| formula | space group | case | method | remark | result |
|---|---|---|---|---|---|
| ThRhSb | P2/m | - | ML-hybrid DFT (HSE06) | - | predicted band gap 0.00 eV |
| Sc2Fe3Cu2Pt2O12 | P2/m, no. 10 | - | ML-hybrid DFT (HSE06) | - | electronic contribution to the dielectric constant 6.03 |
| cubic RuAl(100) contact on hexagonal CdS(0001)B, fit 4 | - | - | ML-r2SCAN+rVV10 with HSE06 band edges | this method failed a lab check | Ec − EF at the interface 0.25 eV |
| BaSrAl4O8 | P-31m | - | ML-DFT (r2SCAN) | - | static εr 11.0 |
| AgCdBeAlS4 | Pc, no. 7 | - | ML-r2SCAN+rVV10 | - | ΔEf -0.94 eV per atom |
| Zr6CBr14 | Cmce, no. 64 | - | ML-DFT (r2SCAN) | - | ΔEf -1.57 eV per atom |
| Ta23Mn10Ru5 | C2/m | - | ML-DFT (r2SCAN) | - | predicted band gap 0.00 eV |
| Ti2Al3As2C3 | Fddd, no. 70 | interstitial As (As_i) diffusion, path: the easiest | ML-r2SCAN on a learned potential's paths | - | Em 0.66 eV |
| CsHN3Bi2 | P21/c, no. 14 | - | ML-DFT (r2SCAN) | - | ΔEf -0.15 eV per atom |
| fcc Pt(111) contact on trigonal GeO2(10-10), fit 2 | - | - | ML-r2SCAN+rVV10 with HSE06 band edges | this method failed a lab check | Ec − EF at the interface 2.38 eV |
| Y6O5F8 | P1, no. 1 | - | ML-DFT (r2SCAN) | - | static εr 12.3 |
| amorphous Zn70Ge20Ga7Al3 oxide | - | - | ML-r2SCAN+rVV10 | a learned potential made the glass | formation energy per atom (E_form) -1.70 eV per atom |
| β-(AlxGa1−x)2O3 (x = 0.375)/β-AlInxGa1−xO3 (x = 0.5) heterojunction, coherently strained to (010)-oriented β-Ga2O3 | - | - | an ML model of a dielectric-dependent hybrid + SOC | this method failed a lab check | conduction band discontinuity ΔEc (positive if higher in β-AlIn0.5Ga0.5O3) -0.74 eV |
| hafnium tantalum carbide (HfTa2C2) | R-3m, no. 166 | (0001) surface plane | ML-r2SCAN+rVV10 | - | surface energy γ 3.16 J/m² |
| Ga26O3N21 | Pm | - | ML-DFT (r2SCAN) | - | ΔEf -0.68 eV per atom |
| GeSiWO6 | P21, no. 4 | - | ML-hybrid DFT (HSE06) | - | electronic contribution to the dielectric constant 3.97 |
| ZrNiSn2 | P4/nmm | Ni and Sn on each other's sites, charge: 0 | ML-DFT (r2SCAN) | - | antisite pair formation energy (nearby sites) 1.84 eV |
| tin(II) sulfide | Pnma, no. 62 | point defect Sb_Sn | ML-r2SCAN+rVV10 with HSE06 band edges | further charges may be stable | (0/+) charge transition level above the VBM 1.15 eV |
| TaIr/β-Ga2O3(001) Schottky junction | - | - | ML-DFT (r2SCAN) | - | interface energy 0.85 J/m² |
| amorphous Si46As14Ge8Se32 | - | - | ML-DFT (r2SCAN) | a learned potential made the glass | total dielectric constant (electronic + ionic) 10.9 |
| palladium | Fm-3m, no. 225 | Te at infinite dilution | ML-DFT (r2SCAN) | - | solution enthalpy referenced to the pure solute element -0.84 eV |
| F-43m BeTe(110) on I-42d CuGaSe2(101) | - | - | ML-r2SCAN+rVV10 | this method failed a lab check | work per unit area to separate the interface into two free surfaces 0.48 J/m² |
| lithium vanadium fluorophosphate | P-1, no. 2 | - | ML-r2SCAN+U | - | ΔEf -2.74 eV per atom |
| Gd2Ga2Pt8O | R3m | - | ML-DFT (r2SCAN) | without LO-TO splitting | maximum zone-center phonon frequency (no LO-TO splitting) 379 cm-1 |